Estimates for ideal, clean interfaces

According to surrogate r2SCAN+rVV10, the hexagonal MoN(101̄0)/orthorhombic PrScO₃(101) interface (remark: this method failed a lab check: work of separation) has an ideal work of separation of 2.04 J m-2.
At the surrogate r2SCAN+rVV10 level, the tetragonal ZrAl₃(001)/cubic Cr₃Si(100) interface shows an ideal work of separation of 3.64 J m-2.
At the surrogate r2SCAN+rVV10 level, the cubic YPtSb(100)/cubic CaO(100) interface shows an ideal work of separation of 0.81 J m-2.
According to surrogate r2SCAN+rVV10, P4/nmm SnO(001) on I-42m Cu2ZnSiTe4(001) has an ideal work of separation of 0.4 J m-2.
At the surrogate r2SCAN+rVV10 level, Pt3Sn(111) on Si3N4(10−10) (β-silicon nitride structure) (remark: this method failed its lab check) shows an ideal work of separation of 2.15 J m-2.
According to surrogate r2SCAN+rVV10, a film of TiN(001) on corundum-type Al₂O₃(011̄2) (remark: this method failed a lab check: a work of adhesion's change between two substrates) has an ideal work of separation of 1.17 J m-2.
At the surrogate r2SCAN+rVV10 level, the cubic TaIr₃(111)/trigonal Mg₃Sb₂(0001) interface (remark: this method failed a lab check: work of separation) shows an ideal work of separation of 2.09 J m-2.
At the surrogate r2SCAN+rVV10 level, the orthorhombic SrNbO₃(010)/tetragonal ZnAl₂Se₄(100) interface (remark: this method failed a lab check: work of separation) shows an ideal work of separation of 0.97 J m-2.
According to surrogate r2SCAN+rVV10, the cubic Cu(111)/cubic CdTe(111)A interface (remark: this method failed a lab check: work of separation) has an ideal work of separation of 1.13 J m-2.
According to surrogate r2SCAN+rVV10, the tetragonal MnGa(001)/cubic TaN(100) interface has an ideal work of separation of 2.98 J m-2.
At the surrogate r2SCAN+rVV10 level, the tetragonal InBi(001)/tetragonal In(101) interface shows an ideal work of separation of 0.59 J m-2.
According to surrogate r2SCAN+rVV10, the cubic VRh₃(100)/monoclinic TiS₃(001) interface (remark: this method failed a lab check: work of separation) has an ideal work of separation of 2.58 J m-2.